Estimates for ideal, clean interfaces

formula & functional & remark & work of separation [J/m²] \\
\hline
film of Ta$_5$Ge$_3$(110) [I4/mcm] on ScRh$_3$(100) [Pm$\bar{3}$m] & surrogate r2SCAN+rVV10 & - & 5.46 \\
I4/mmm Li2CN2(100) on Fm-3m PbSe(111) & surrogate r2SCAN+rVV10 & - & 0.24 \\
film of InGaSb$_2$(100) [P$\bar{4}$m2] [zincblende (110)] on RbNdS$_2$(10$\bar{1}$4) [R$\bar{3}$m] & surrogate r2SCAN+rVV10 & - & 0.4 \\
CuAu(101) on W2C(101) (ζ-Fe2N structure) & surrogate r2SCAN+rVV10 & this method has passed no lab check, and failed one on pairs that react & 3.16 \\
film of Li$_2$S(111) [Fm$\bar{3}$m] on NdPO$_4$(001) [P2$_1$/c] & surrogate r2SCAN+rVV10 & - & 0.62 \\
film of TiSi$_2$(010) [Fddd] on PbS(111) [Fm$\bar{3}$m] & surrogate r2SCAN+rVV10 & this method failed a lab check: work of separation & 1.05 \\
film of CrO$_2$(110) [P4$_2$/mnm] on CdSe(10$\bar{1}$0) [P6$_3$mc] & surrogate r2SCAN+rVV10 & this method failed a lab check: work of separation & 0.71 \\
interface between Tl(0001) and Ti-terminated Ti$_3$SiC$_2$(0001) & surrogate r2SCAN+rVV10 & this method has passed no lab check, and failed one on pairs that react & 2.36 \\
film of Bi$_2$Te$_2$Se(0001) [R$\bar{3}$m] on HfSe$_2$(0001) [P$\bar{3}$m1] & surrogate r2SCAN+rVV10 & - & 0.22 \\
film of Ti$_8$C$_5$(01$\bar{1}$2) [R$\bar{3}$m] on Ag(100) [Fm$\bar{3}$m] & surrogate r2SCAN+rVV10 & - & 2.07 \\
film of CoSn(0001) [P6/mmm] on PrN(100) [Fm$\bar{3}$m] & surrogate r2SCAN+rVV10 & this method failed a lab check: work of separation & 1.96 \\
film of AlP(110) [F$\bar{4}$3m] on BaH$_2$(100) [Pnma] & surrogate r2SCAN+rVV10 & - & 1.28 \\
film of ThIr$_5$(10$\bar{1}$0) [P6/mmm] on CaZn$_2$As$_2$(10$\bar{1}$1) [P$\bar{3}$m1] & surrogate r2SCAN+rVV10 & this method failed a lab check: work of separation & 2.04 \\
interface between Ag(001) and AlF$_3$(10$\bar{1}$0) & surrogate r2SCAN+rVV10 & this method failed a lab check: a work of adhesion's change between two substrates & 0.25 \\
P63/mmc Hf3Al3C5(0001) on P4/mmm TiAl(001) & surrogate r2SCAN+rVV10 & - & 3.82 \\
Fm-3m BaSe(100) on F-43m BP(111)A & surrogate r2SCAN+rVV10 & - & 0.67 \\
film of Nb$_4$N$_5$(001) [I4/m] on TiC(100) [Fm$\bar{3}$m] & surrogate r2SCAN+rVV10 & - & 2.15 \\
film of CoS$_2$(100) [Pa$\bar{3}$] on GdScO$_3$(100) [Pnma] & surrogate r2SCAN+rVV10 & this method failed a lab check: work of separation & 0.99 \\
film of BaPd(111) [Cmcm] on InGaO$_3$(10$\bar{1}$0) [P6$_3$/mmc] & surrogate r2SCAN+rVV10 & this method failed a lab check: work of separation & 1.63 \\
film of V$_3$Si(110) [Pm$\bar{3}$n] on InP(110) [F$\bar{4}$3m] & surrogate r2SCAN+rVV10 & this method failed a lab check: work of separation & 3.41 \\
film of TaSi$_2$(0001) [P6$_4$22] on SrNb$_4$O$_6$(001) [P4/mmm] & surrogate r2SCAN+rVV10 & - & 1.79 \\
film of YPd$_3$(111) [Pm$\bar{3}$m] on ScSi(001) [Cmcm] & surrogate r2SCAN+rVV10 & - & 2.81 \\
Pm-3n V3Si(100) on R-3m YOF(0001) & surrogate r2SCAN+rVV10 & this method failed a lab check: work of separation & 0.78 \\
Pnma HfSi(001) on P42/mnm TaO2(100) & surrogate r2SCAN+rVV10 & - & 1.68 \\
film of Pa(110) [I4/mmm] on TaSi$_2$(0001) [P6$_4$22] & surrogate r2SCAN+rVV10 & - & 3.86 \\
film of TiSi$_2$(010) [Cmcm] on Cu(111) [Fm$\bar{3}$m] & surrogate r2SCAN+rVV10 & - & 3.19 \\
film of AgCl(100) [Fm$\bar{3}$m] on AlNbO$_4$(001) [C2/m] & surrogate r2SCAN+rVV10 & - & 0.54 \\
film of PbTiO$_3$(100) [P4mm] on TlBr(100) [Pm$\bar{3}$m] & surrogate r2SCAN+rVV10 & - & 0.49 \\
film of TmTl(111) [Pm$\bar{3}$m] on TbMg(100) [Pm$\bar{3}$m] & surrogate r2SCAN+rVV10 & - & 2.38 \\
film of Cu$_2$GeTe$_3$(101) [Imm2] on RbN$_3$(100) [I4/mcm] & surrogate r2SCAN+rVV10 & this method failed a lab check: work of separation & 0.39 \\
film of YH$_2$(110) [Fm$\bar{3}$m] on NiSb(10$\bar{1}$1) [P6$_3$/mmc] & surrogate r2SCAN+rVV10 & - & 2.32 \\
film of Sr$_2$ZnN$_2$(001) [I4/mmm] on Er$_2$O$_2$Se(01$\bar{1}$1) [P$\bar{3}$m1] & surrogate r2SCAN+rVV10 & - & 0.92 \\